Estimated by a model fitted to DFT

- BaMoO3(100) deposited on FeSi(100): ML-estimated r2SCAN+rVV10 (remark: this method failed a lab check: work of separation) work of separation (WoS) 2.44 J m-2
- TaB(010) deposited on SrTiO3(110): ML-estimated r2SCAN+rVV10 (remark: this method failed a lab check: work of separation) work of separation (WoS) 2.85 J m-2
- ZrRu(100) deposited on Hf2S(10-12): ML-estimated r2SCAN+rVV10 work of separation (WoS) 4.93 J m-2
- Nb(100) deposited on BaSnF6(11-20): ML-estimated r2SCAN+rVV10 (remark: this method failed a lab check: work of separation) work of separation (WoS) 2.3 J m-2
- I4/mmm Gd2BiO2(001) on I4/m Zr5Te4(110): ML-estimated r2SCAN+rVV10 work of separation (WoS) 1.64 J m-2
- Bi4Se3(0001) deposited on hexagonal Co(10-10): ML-estimated r2SCAN+rVV10 work of separation (WoS) 1.63 J m-2
- Ti(0001) on NiSi(011) (MnP structure): ML-estimated r2SCAN+rVV10 (remark: this method has passed no lab check, and failed one on pairs that react) interfacial cleavage energy 4.4 J m-2
- Pt2Si(100) deposited on TaO2(101): ML-estimated r2SCAN+rVV10 work of separation (WoS) 2.12 J m-2
- InSb(111)A deposited on GaPO4(0001): ML-estimated r2SCAN+rVV10 work of separation (WoS) 1.48 J m-2
- Pm-3m TmIn3(110) on F-43m LuNiSb(100): ML-estimated r2SCAN+rVV10 (remark: this method failed a lab check: work of separation) work of separation (WoS) 1.97 J m-2
- TiAl(101)/Li3PO4(110) interface: ML-estimated r2SCAN+rVV10 (remark: this method failed a lab check: a work of adhesion's change between two substrates) interfacial cleavage energy 0.74 J m-2
- Pnma Nb2C(100) on I4/mcm Pt3Ge(211): ML-estimated r2SCAN+rVV10 work of separation (WoS) 4.24 J m-2
- Ba(110)/BaO(001) interface: ML-estimated r2SCAN+rVV10 (remark: this method failed a lab check: a work of adhesion's change between two substrates) interfacial cleavage energy 0.55 J m-2
- Pd7Se4(010) deposited on Ti3InN(110): ML-estimated r2SCAN+rVV10 work of separation (WoS) 4.24 J m-2
- I41/a BaMoO4(101) on C2/m Zn2V2O7(110): ML-estimated r2SCAN+rVV10 work of separation (WoS) 0.63 J m-2
- LaNi2(100) deposited on NiGe(001): ML-estimated r2SCAN+rVV10 work of separation (WoS) 2.98 J m-2
- Al(111)/TiAl-terminated Ti3AlN(111) interface: ML-estimated r2SCAN+rVV10 (remark: this method has passed no lab check, and failed one on pairs that react) interfacial cleavage energy 3.16 J m-2
- Ru(0001)/OsO2(101) interface: ML-estimated r2SCAN+rVV10 (remark: this method has passed no lab check, and failed one on pairs that react) interfacial cleavage energy 3.32 J m-2
- Ti3Al(0001) deposited on KAlF4(102): ML-estimated r2SCAN+rVV10 (remark: this method failed a lab check: work of separation) work of separation (WoS) 0.61 J m-2
- TmIn3(110) deposited on Mg2Si(110): ML-estimated r2SCAN+rVV10 (remark: this method failed a lab check: work of separation) work of separation (WoS) 1.7 J m-2
- Fm-3m Ag(100) on Im-3m W(100): ML-estimated r2SCAN+rVV10 work of separation (WoS) 2.92 J m-2
- W2C(010) deposited on Cu(110): ML-estimated r2SCAN+rVV10 work of separation (WoS) 3.71 J m-2
- R-3m MgCN2(01-12) on Pnma SrCaSi(001): ML-estimated r2SCAN+rVV10 work of separation (WoS) 0.67 J m-2
- Pm-3m ZrIr3(111) on P4/nmm LaOF(001): ML-estimated r2SCAN+rVV10 (remark: this method failed a lab check: work of separation) work of separation (WoS) 1.25 J m-2
- TiO2(101) [P42/mnm] deposited on Cu2CdSiSe4(110): ML-estimated r2SCAN+rVV10 work of separation (WoS) 0.31 J m-2
- Nb5Se4(110) deposited on Pb(100): ML-estimated r2SCAN+rVV10 work of separation (WoS) 0.82 J m-2
- C2/m Pt3Si(10-1) on Cmcm HfGe2(010): ML-estimated r2SCAN+rVV10 work of separation (WoS) 3.4 J m-2
- TiRu(110) deposited on PtS2(0001): ML-estimated r2SCAN+rVV10 (remark: this method failed a lab check: work of separation) work of separation (WoS) 2.54 J m-2
- Pnnm RuSb2(010) on P-3m1 Ba5Nb4O15(0001): ML-estimated r2SCAN+rVV10 work of separation (WoS) 0.39 J m-2
- I4/mmm Bi2O2Se(112) on C2/m Ca3V2O8(201): ML-estimated r2SCAN+rVV10 work of separation (WoS) 0.56 J m-2
- Cu(110) deposited on W2C(010): ML-estimated r2SCAN+rVV10 work of separation (WoS) 3.73 J m-2
- K(110)/Al-terminated Nb2AlC(0001) interface: ML-estimated r2SCAN+rVV10 (remark: this method has passed no lab check, and failed one on pairs that react) interfacial cleavage energy 0.93 J m-2